compound & theory & remark & predicted Tauc gap [eV] \\
\hline
amorphous HfO2-SrO-SiO2 (molar ratio 48:39:13) & ML-r2SCAN with HSE06's shift & a learned potential made the glass; this method failed a lab check & 5.58 \\
amorphous Al2O3-CaO-SiO2 (molar ratio 44.9:34.8:20.3) & ML-r2SCAN with HSE06's shift & a learned potential made the glass; this method failed a lab check & 5.79 \\
amorphous Al2O3-B2O3 (27 mol% B2O3, balance Al2O3) & ML-r2SCAN with HSE06's shift & a learned potential made the glass; this method failed a lab check & 6.12 \\
amorphous Hf57Ta28Zr7Sc8 oxide & ML-r2SCAN with HSE06's shift & a learned potential made the glass; this method failed a lab check & 4.95 \\
amorphous S33Ga32Ge23Se12 & ML-r2SCAN with HSE06's shift & a learned potential made the glass; this method failed a lab check & 1.19 \\
amorphous Al56Si24Se20 & ML-r2SCAN with HSE06's shift & a learned potential made the glass; this method failed a lab check & 1.69 \\
amorphous Se40Ga35Te21Ge4 & ML-r2SCAN with HSE06's shift & a learned potential made the glass; this method failed a lab check & 1.20 \\
amorphous Si66Pt14Mg10Al10 oxide & ML-r2SCAN with HSE06's shift & a learned potential made the glass; this method failed a lab check & 4.93 \\